Approximate values from a learned model for materials that may not exist (not calculations).

Formula; Symmetry; System; Theory; Result
N6 Pu1 Sc2 Sr3; No. 12; -; ML-DFT (r2SCAN); conduction-band effective mass 3.7 mₑ
Mg3CdSn2S8; R-3; (21-31) surface; ML-DFT (r2SCAN); ionization potential (IP) 6.17 eV